Estimated by a model fitted to DFT

At the surrogate HSE06 hybrid DFT level, As on O's site next to interstitial N in alpha-Al2O3 in R-3c shows a complex binding energy for As_O²⁺ + N_i²⁺ -> (As_O-N_i)⁴⁺ (positive if bound) of 1.15 eV.

According to ML-predicted HSE06 hybrid DFT, the Cl-O pair (Cl_C–O_C) in 4H-SiC has a complex binding energy for neutral pair from neutral constituents (positive if bound) of 1.25 eV.

According to surrogate HSE06 hybrid DFT, the Ca-W pair (Ca_Zr–W_Zr) in monoclinic ZrO2 (remark: shallow levels aren't counted) has a (2+/0) level relative to the valence band maximum of 0.88 eV.

According to ML-HSE06 hybrid DFT, a pair made of substitutional Ca on the Al site and vanadium in an interstitial position in AlN has a complex binding energy for Ca_Al⁻ + vanadium_i³⁺ -> (Ca_Al-vanadium_i)²⁺ (positive if bound) of 2.14 eV.

According to ML-estimated HSE06 hybrid DFT, the B-N pair (B_Hf–N_O) in monoclinic HfO2 (remark: shallow levels aren't counted) has a (2-/3-) level relative to the valence band maximum of 5.59 eV.

According to ML-estimated HSE06 hybrid DFT, Lu on Ga's site next to interstitial N in wurtzite GaN in P63mc (remark: shallow levels aren't counted) has a (+/0) level relative to the valence band maximum of 1.67 eV.

At the ML-predicted HSE06 hybrid DFT level, Ca on Ge's site next to Nb on Ge's site in alpha-quartz GeO2 in P3121 shows a complex binding energy for Ca_Ge²⁻ + Nb_Ge⁺ -> (Ca_Ge-Nb_Ge)⁻ (positive if bound) of 1.79 eV.